Approximate values: calculated results with some random noise added.

Within approximate HSE06 + spin-orbit coupling, the segregation energy from the bulk for the B-on-Si defect in atomic layer 4 (site 1, next to 4 Si atoms) of the Si/amorphous Ti<sub>0.50</sub>Si<sub>0.50</sub> junction, sample 26 comes to about -1.22 eV.
The segregation energy (from the interior of Ge) obtained with approximate r²SCAN for Sb in place of Ge or Si at the interface of Ge on Si(111) (1.95×10¹⁴ per cm²) is -0.26 eV.
The entry for Ge incorporated on the Si sublattice next to a Si vacancy defect in alpha-quartz silica (remark: Ge_Si–v_Si(-4) has rearranged away from the named sites; Ge_Si–v_Si(-4) may not be converged; Ge_Si–v_Si can rearrange into a lower defect; v_Si(-4) may not be converged) records the approximate HSE06 binding energy (positive if they attract) (Ge_Si(0) + v_Si(-4) → Ge_Si–v_Si(-4)) as 0.88 eV.
The approximate r²SCAN lowest energy found relative to the nearest pair (charge +2, 4.54 Å apart) for Mg on Ga's site next to a vacancy of N in wurtzite GaN (P63mc) is 0.33 eV.
Checked the approximate HSE06 partition energy (inside AlAs less inside GaAs) for Mn incorporated on Al or Ga sites at the AlAs/GaAs(001) heterojunction interface (2D concentration of 1.56×10¹⁴ atoms per cm²) and got 0.08 eV.
